Surrogate-model predictions

tetragonal TaMoN(001) grown on tetragonal RuO2(100) was studied in ML-estimated r2SCAN+rVV10, where its interface separation energy equals 2.8 J/m2.

orthorhombic Y4C5(110) grown on hexagonal YCu5(10-10) was studied in ML-estimated r2SCAN+rVV10, where its interface separation energy equals 2.1 J/m2.

hexagonal AlB2(0001) grown on cubic Rb2Se(111) was studied in ML-estimated r2SCAN+rVV10 (remark: this method failed a lab check: work of separation), where its interface separation energy equals 0.3 J/m2.

P-6m2 WC(10-11) on P63/mmc V2AlC(0001) was studied in ML-estimated r2SCAN+rVV10, where its interface separation energy equals 5.2 J/m2.

P63/mmc Ti(10-10) on Pm-3m KTaO3(100) was studied in ML-estimated r2SCAN+rVV10 (remark: this method failed a lab check: work of separation), where its interface separation energy equals 1 J/m2.

cubic LaPd3(110) grown on cubic Nb(100) was studied in ML-estimated r2SCAN+rVV10, where its interface separation energy equals 4.1 J/m2.

Fm-3m ScSe(100) on Fm-3m AgBr(100) was studied in ML-estimated r2SCAN+rVV10 (remark: this method failed a lab check: work of separation), where its interface separation energy equals 0.5 J/m2.

a Zr(0001)/Ti2N(110) (anti-rutile structure) stack was studied in ML-estimated r2SCAN+rVV10 (remark: this method has passed no lab check, and failed one on pairs that react), where its work of interfacial separation per unit area equals 3.5 J/m2.

Within ML-estimated r2SCAN+rVV10, tetragonal MnPd(101) grown on cubic Mg2Si(111) (remark: this method failed a lab check: work of separation) is found to have an interface separation energy of 2.2 J/m2.

Within ML-estimated r2SCAN+rVV10, cubic FeNi3(100) grown on cubic Ge(100) (remark: this method failed a lab check: work of separation) is found to have an interface separation energy of 3 J/m2.

F-43m ErNiSb(110) on Ia-3 Tm2O3(110) was studied in ML-estimated r2SCAN+rVV10, where its interface separation energy equals 1.7 J/m2.

Within ML-estimated r2SCAN+rVV10, a Na(110)/V2C(111) (ζ-Fe2N structure) stack (remark: this method has passed no lab check, and failed one on pairs that react) is found to have a work of interfacial separation per unit area of 1.2 J/m2.

cubic ScPt3(100) grown on hexagonal WSe2(0001) was studied in ML-estimated r2SCAN+rVV10 (remark: this method failed a lab check: work of separation), where its interface separation energy equals 1.2 J/m2.

Within ML-estimated r2SCAN+rVV10, rhombohedral BiFeO3(11-20) grown on cubic Co3O4(110) is found to have an interface separation energy of 2.3 J/m2.

a Ti(0001)/IrO2(101) (rutile structure) stack was studied in ML-estimated r2SCAN+rVV10 (remark: this method has passed no lab check, and failed one on pairs that react), where its work of interfacial separation per unit area equals 7 J/m2.

cubic Ba3SnO(110) grown on hexagonal AlN(11-20) was studied in ML-estimated r2SCAN+rVV10 (remark: this method failed a lab check: work of separation), where its interface separation energy equals 0.9 J/m2.